Estimates, from a fitted model

# ML-estimated shear modulus μ [GPa]; ML-estimated melting point [K]
Ho0.5Sm0.5: 21.5 1393
tetragonal YSi2B2 [P4/mbm]: 81 1835
GaCdCuSe3: 22.8 1228
OsC4FO4: 8.3 628
Si2Ag: 37.4 1031
EuBr2: 12.5 1044
tetragonal Ba0.61K0.39Fe2As2 [I4/mmm]: 34.3 1516
IrNi: 131 1958
Co4ZrHf2As4: 88 1812
V0.75Ti2.25Sn4: 56 1399
Ba0.92Ni4Ge7.74Sb4.26: 50 1047
MgMn2: 50 1362
HgTiLu: 41.1 1525
AlGe3NaO8 [P-1]: 35.9 1427
BaNa2ZrSe4: 15.0 1349
CrLiSe2: 32.9 1345
tetragonal CaB4 [P4/mbm]: 104 2588
Si0.9Al0.1O1.984H0.019: 47.1 1512
Zn4Dy3Sm2: 27.9 1219
Sr0.01Mg0.01Cr0.0098Fe0.9702CO3: 43.8 1224
Tl2Co4Ge2O11: 47.6 1438
monoclinic TiLiF5 [C2/c]: 24.7 718
SrKF3: 22.8 1372
monoclinic Cd2Sn [C2/m]: 16.0 505